Approximate values from a learned model:

CaCu₂O₄ [I4₁/a], F at the O position (F_O) by ML-r2SCAN with HSE06 band edges (remark: further charges may be stable) → ε(+1/0) − Ev 1.57 eV
TiZr on amorphous ZrO2 by ML-DFT (r2SCAN) (remark: a learned potential made the glass; this method failed a lab check) → WF_eff 3.73 eV